Machine-learning estimates for materials that may not exist (not calculations):

ML-DFT-r2SCAN run on TaB2Cu in R-3m, #166 finished: formation energy = -0.39 eV per atom
ML-DFT-r2SCAN run on Mo6SbS8 in R-3, #148 finished: formation energy = -0.70 eV per atom
ML-DFT-r2SCAN run on Ga2SiF6 in Fm-3m, #225 finished: formation energy = -2.65 eV per atom
ML-r2SCAN+rVV10 run on CaCuIn3 in Pnma, #62 finished: formation energy = -0.34 eV per atom
ML-DFT-r2SCAN run on Hf6Pd7Al16 in Fm-3m finished: formation energy = -0.75 eV per atom
ML-DFT-PBEsol run on TiMn11Zn3Si in Cm, #8 finished: formation energy = -0.03 eV per atom
ML-DFT-r2SCAN run on Cd7Ga16BiTe7P15 in P-1, #2 finished: formation energy = -0.39 eV per atom
ML-HSE06+D3 run on Zn4Te3S in I-42m, #121 finished: formation energy = -0.63 eV per atom
ML-r2SCAN+rVV10 run on Zr23Be7Si14BTe7S in P-1 finished: formation energy = -0.91 eV per atom
ML-DFT-r2SCAN run on TmNiIn in P-62m finished: formation energy = -0.57 eV per atom
ML-r2SCAN+rVV10 run on Li2EuThO4 in Pmn2_1, #31 finished: formation energy = -3.07 eV per atom
ML-DFT-r2SCAN run on HfRh5Si4 in P3m1, #156 finished: formation energy = -0.92 eV per atom